Estimated by a model fitted to DFT

1. film of tetragonal Ta2Ni(110) on cubic ZnTe(100): surrogate r2SCAN+rVV10 (remark: this method failed a lab check: work of separation) W_sep 2.55 J/m^2
2. film of tetragonal TiAl3(001) on cubic ErSb(100): surrogate r2SCAN+rVV10 W_sep 1.88 J/m^2
3. film of orthorhombic Cu2GeTe3(101) on monoclinic NbTe2(20-1): surrogate r2SCAN+rVV10 W_sep 0.46 J/m^2
4. film of cubic NbN(100) on hexagonal AlB2(0001): surrogate r2SCAN+rVV10 W_sep 3.09 J/m^2
5. film of hexagonal ZrTe(10-11) on tetragonal Nb5Se4(110): surrogate r2SCAN+rVV10 W_sep 1.67 J/m^2
6. Pm-3m KMgF3(100) on Fm-3m PbS(100): surrogate r2SCAN+rVV10 W_sep 0.41 J/m^2
7. I4/mmm BaO2(110) on P21/m V2O5(001): surrogate r2SCAN+rVV10 W_sep 0.56 J/m^2
8. Pa-3 PtAs2(100) on P63/mmc YCuO2(11-22): surrogate r2SCAN+rVV10 W_sep 1.17 J/m^2
9. film of tetragonal Pt2Si(101) on rhombohedral RbYS2(0001): surrogate r2SCAN+rVV10 (remark: this method failed a lab check: work of separation) W_sep 0.43 J/m^2
10. film of tetragonal Cr5B3(112) on hexagonal Ti2GaN(0001): surrogate r2SCAN+rVV10 W_sep 5.4 J/m^2
11. Pm-3n V3Si(100) on Cmcm SnSe(010): surrogate r2SCAN+rVV10 (remark: this method failed a lab check: work of separation) W_sep 2.07 J/m^2
12. film of cubic PrPt2(111) on cubic YRh2(111): surrogate r2SCAN+rVV10 W_sep 4.24 J/m^2
13. film of W(110) (Im-3m) on cubic RbCaF3(100): surrogate r2SCAN+rVV10 (remark: this method failed a lab check: work of separation) W_sep 0.59 J/m^2
14. P63/mmc Nb2GaC(0001) on C2/c LaNbO4(110): surrogate r2SCAN+rVV10 (remark: this method failed a lab check: work of separation) W_sep 1.43 J/m^2
15. film of tetragonal MnPt(001) on cubic ZrRh3(100): surrogate r2SCAN+rVV10 W_sep 5.54 J/m^2
16. thortveitite-type Sc2Si2O7(110) with a Ga(010) overlayer: surrogate r2SCAN+rVV10 (remark: this method failed a lab check: a work of adhesion's change between two substrates) W_sep 0.55 J/m^2
17. Fd-3m ScNi2(100) on Pm-3m CoGa(110): surrogate r2SCAN+rVV10 W_sep 3.51 J/m^2
18. Pm-3m NdZn(111) on I4/mmm Y2BiO2(101): surrogate r2SCAN+rVV10 W_sep 1.66 J/m^2
19. film of orthorhombic Fe3C(110) on cubic RuAl(110): surrogate r2SCAN+rVV10 W_sep 3.86 J/m^2
20. FeB-type TiB(101) with an Y(0001) overlayer: surrogate r2SCAN+rVV10 (remark: this method has passed no lab check, and failed one on pairs that react) W_sep 3.28 J/m^2
21. P63mc MoN(10-11) on P-6m2 MoC(10-11): surrogate r2SCAN+rVV10 W_sep 5.65 J/m^2
22. film of hexagonal Mg(0001) on trigonal GaAsO4(0001): surrogate r2SCAN+rVV10 (remark: this method failed a lab check: work of separation) W_sep 2.88 J/m^2
23. film of orthorhombic BaTiO3(010) on trigonal BiPO4(10-10): surrogate r2SCAN+rVV10 W_sep 1.09 J/m^2
24. film of hexagonal Ti3SiC2(10-12) on hexagonal Hf(10-10): surrogate r2SCAN+rVV10 W_sep 3.99 J/m^2
25. film of W(111) (Im-3m) on cubic TmIn3(100): surrogate r2SCAN+rVV10 W_sep 3.21 J/m^2
26. P-4m2 InGaAs2(112) [zincblende (110)] on Pnma CaSnO3(010): surrogate r2SCAN+rVV10 W_sep 0.72 J/m^2
27. C40-type TaSi2(11−21) with a Fe(110) overlayer: surrogate r2SCAN+rVV10 (remark: this method has passed no lab check, and failed one on pairs that react) W_sep 4.14 J/m^2
28. film of cubic SrTl(100) on trigonal Pr2O2Se(01-11): surrogate r2SCAN+rVV10 (remark: this method failed a lab check: work of separation) W_sep 0.91 J/m^2
29. SiO2(111) (α-cristobalite type) with an Al(001) overlayer: surrogate r2SCAN+rVV10 (remark: this method failed a lab check: a work of adhesion's change between two substrates) W_sep 0.74 J/m^2
30. film of tetragonal In(110) on monoclinic SrBi2O4(100): surrogate r2SCAN+rVV10 (remark: this method failed a lab check: work of separation) W_sep 0.33 J/m^2
31. Zr(0001) on Sc-ended ScB2(11−21) (aluminium diboride structure): surrogate r2SCAN+rVV10 (remark: this method has passed no lab check, and failed one on pairs that react) W_sep 2.77 J/m^2
32. Pbcn W2C(010) on R-3c NdAlO3(10-11): surrogate r2SCAN+rVV10 (remark: this method failed a lab check: work of separation) W_sep 2.16 J/m^2